Estimated by a model fitted to DFT

## P43212 Y2Ge2O7(001) on F-43m CdTe(110)
surrogate r2SCAN+rVV10 results
W$_{sep}$: 0.7 J m⁻²

## film of orthorhombic Sr$_{2}$SnS$_{4}$(010) on half-Heusler VFeSb(110)
surrogate r2SCAN+rVV10 results
W$_{sep}$: 1.6 J m⁻²

## Pm-3n Nb3Ge(111) on C2/m AlNbO4(001)
surrogate r2SCAN+rVV10 results
remark: this method failed a lab check: work of separation
W$_{sep}$: 1.3 J m⁻²

## film of orthorhombic Cr$_{3}$C$_{2}$(001) on bcc Na(110)
surrogate r2SCAN+rVV10 results
W$_{sep}$: 1.3 J m⁻²

## film of hexagonal NbN(10$\bar{1}$0) on monoclinic HfZrO$_{4}$(001) [ferroelectric hafnia (100)]
surrogate r2SCAN+rVV10 results
remark: this method failed a lab check: work of separation
W$_{sep}$: 0.9 J m⁻²

## film of hexagonal Co(10$\bar{1}$1) on cubic KCl(110)
surrogate r2SCAN+rVV10 results
remark: this method failed a lab check: work of separation
W$_{sep}$: 0.6 J m⁻²

## film of tetragonal Bi$_{2}$O$_{2}$Se(101) on monoclinic LuNbO$_{4}$(010)
surrogate r2SCAN+rVV10 results
W$_{sep}$: 0.4 J m⁻²

## film of tetragonal Zr$_{9}$S$_{2}$(101) on orthorhombic YSi(010)
surrogate r2SCAN+rVV10 results
W$_{sep}$: 2.2 J m⁻²

## film of hexagonal LaCu$_{2}$(10$\bar{1}$1) on hexagonal Nb$_{2}$GaC(0001)
surrogate r2SCAN+rVV10 results
W$_{sep}$: 3.2 J m⁻²

## film of rhombohedral Ga$_{2}$O$_{3}$(0001) on trigonal GeO$_{2}$(10$\bar{1}$0)
surrogate r2SCAN+rVV10 results
W$_{sep}$: 1.8 J m⁻²

## I-4 Zr3Te(100) on Im-3m W(110)
surrogate r2SCAN+rVV10 results
W$_{sep}$: 3.5 J m⁻²